Calculated results with some random noise added

Q: What does approximate r2SCAN give for N migration by the interstitial mechanism in SnO in P4/nmm (tetragonal, charge -1) (remark: In r2SCAN a form with the displaced host atom further from the guest, or the host further rearranged, lies up to 0.5 eV below the lowest compact form)?
A: The activation energy for migration (within the (0 0 1) plane) is 1.51 eV.

Task: estimate the approximate r2SCAN result for diffusing H interstitials carrying total charge -1 in YF3 (orthorhombic).
Answer: migration barrier (in all three dimensions) 0.9 eV

Q: What does approximate r2SCAN give for N_int^+1 in Ge in Fd-3m (diamond-cubic) (remark: The final single points moved r2SCAN's barrier by -0.13 eV, so it depends on the k-points, or on which electronic state a run finds)?
A: The diffusion barrier (in all three dimensions) is 0.71 eV.

Task: estimate the approximate r2SCAN result for Zr_int in charge state +2 in GaAs in F-43m (zinc-blende, unpaired electrons: 2) (remark: The search reached its limit of time before it had tried every likely hop, so a lower path is likelier than usual; If the spin changes on the way, to 0 unpaired electrons, the barrier in r2SCAN could be as low as 1.20 eV; If the spin changes on the way, to 0 unpaired electrons, the barrier in HSE06 could be as low as 1.32 eV).
Answer: activation energy for migration (in all three dimensions) 1.85 eV

Task: estimate the approximate r2SCAN result for Pd on Ti moving with a neighbouring V_Ti in TiN (rock-salt).
Answer: migration barrier (in all three dimensions) 3.17 eV

Q: What does approximate r2SCAN give for S(N) diffusing via V(N) with charge +2 in GaN (wurtzite) (remark: The guest and the vacancy have formal charges of one sign, so they may repel, and be kept together only by the definition)?
A: The activation energy for migration (within the (0 0 1) plane) is 4.39 eV.

Q: What does approximate HSE06 give for interstitial arsenic diffusion in SiC in F-43m (3C, charge +1, unpaired electrons: 2) (remark: If the spin changes on the way, to 0 unpaired electrons, the barrier in r2SCAN could be as low as 3.18 eV; If the spin changes on the way, to 0 unpaired electrons, the barrier in HSE06 could be as low as 3.10 eV)?
A: The rate-limiting migration barrier (in all three dimensions) is 3.51 eV.

Task: estimate the approximate r2SCAN result for migration of interstitial As in InP in F-43m (zinc-blende, charge +1) (remark: The lowest form's or the saddle's largest moves, in the smaller cell and then in HSE06, add up to over 0.8 Å, so HSE06's value is less sure).
Answer: migration barrier (in all three dimensions) 0.87 eV

Q: What does approximate r2SCAN give for S_N with a neighbouring V_N in the +2 charge state in Si2N2O (orthorhombic) (remark: At the highest saddle the closed shell isn't the lowest electronic state)?
A: The hopping barrier for long-range diffusion (along [0 0 1]) is 4.44 eV.

Q: What does approximate r2SCAN give for mobile interstitial H with charge -1 in AlN (wurtzite)?
A: The diffusion barrier (along [0 0 1]) is 1.71 eV.

Q: What does approximate r2SCAN give for the Ta interstitial with charge +1 in SiGe, ordered as zinc blende (the real alloy is random) (unpaired electrons: 2)?
A: The long-range migration barrier (in all three dimensions) is 2.46 eV.

Task: estimate the approximate HSE result for vanadium migration by the interstitial mechanism in LaAlO3 in R-3c (rhombohedral, charge +2, unpaired electrons: 3).
Answer: migration barrier (along [1 2 -1]) 1.21 eV

Task: estimate the approximate r2SCAN result for vacancy-mediated Y diffusion in La2O3 in P-3m1 (hexagonal, on La's site, paired with a vacancy of La, charge -3).
Answer: migration barrier (within the (0 0 1) plane) 2.37 eV

Task: estimate the approximate HSE06 result for Cl migration by the interstitial mechanism in ZrO2 in P21/c (monoclinic, charge +1) (remark: The r2SCAN search in 96 sites also met a path whose top is at only about 1.2 eV).
Answer: migration barrier (within the (1 0 0) plane) 1.64 eV